These calculated values have been blurred a little, so none is exact.

Evaluating the metastable (2-/3-) CTL below the CBM for a Ge–vacancy defect pair (Ge_{Si}–Vac_{Si}) in α-quartz silica (remark: Ge_Si–v_Si(-2) can rearrange into a lower defect; Ge_Si–v_Si(-2) may not be converged; Ge_Si–v_Si can rearrange into a lower defect) with approximate HSE06 hybrid DFT gives 2.11 eV.
In the approximate HSE06 hybrid DFT description of a C–F defect pair (C_{O}–F_{O}) in α-alumina, the metastable (2-/3-) CTL below the CBM is about 1.36 eV.
In this work, the metastable (3+/2+) CTL below the CBM for Li on Zn's site next to N on O's site in InGaZnO4 (P2/m, an ordered alloy) at the approximate HSE06 hybrid DFT level is about 1.14 eV.
Using approximate HSE06 hybrid DFT, we find that the metastable (-/2-) CTL below the CBM for a F–vacancy defect pair (F_{O}–Vac_{O}) in HZO (No. 7, ordered alloy) is about 0.44 eV.
The predicted metastable (4+/3+) CTL below the CBM for a Fe–N defect pair (Fe_{Ga}–N_{O}) in monoclinic gallium oxide (remark: the host may rearrange around Fe_Ga–N_O(+4); Fe_Ga–N_O(+4) may not be converged), using approximate HSE06 hybrid DFT, is about 3.0 eV.
The approximate HSE06 hybrid DFT data give the metastable (4+/3+) CTL below the CBM for N incorporated on the O sublattice in cubic yttrium oxide as about 4.22 eV.
The approximate HSE06 hybrid DFT metastable (5+/4+) CTL below the CBM for a C–N defect pair (C_{O}–N_{O}) in hafnium oxide (No. 29) (remark: C_O–N_O(+5) may not be converged) is about 3.45 eV.
Checked the approximate HSE06 hybrid DFT metastable (-/2-) CTL below the CBM for a Mg–Mg defect pair (Mg_{Ti}–Mg_{Ti}) in antiferrodistortive strontium titanate (remark: sensitive to the host's soft mode; the perfect host can distort, which the reference lacks; the host may rearrange around Mg_Ti–Mg_Ti(-2)) and got about 2.54 eV.
For the metastable (2+/+) CTL below the CBM for a C–Zn defect pair (C_{P}–Zn_{In}) in indium phosphide (remark: C_P–Zn_In(+2) can rearrange into a lower defect; the host may rearrange around C_P–Zn_In(+2)), the approximate HSE06 hybrid DFT value is 1.04 eV.
With exchange and correlation described by approximate HSE06 hybrid DFT, the metastable (0/-) CTL below the CBM for Si on In's site next to interstitial O in bixbyite In2O3 (Ia-3) is about 1.02 eV.
As for a Ga–F defect pair (Ga_{Si}–F_{i}) in 4H-silicon carbide, the metastable (-/2-) CTL below the CBM with approximate HSE06 hybrid DFT comes out at about 2.09 eV.
The approximate HSE06 hybrid DFT metastable (2-/3-) CTL below the CBM for a Mg–Y defect pair (Mg_{Hf}–Y_{Zr}) in HZO (No. 7, ordered alloy) is 4.45 eV.
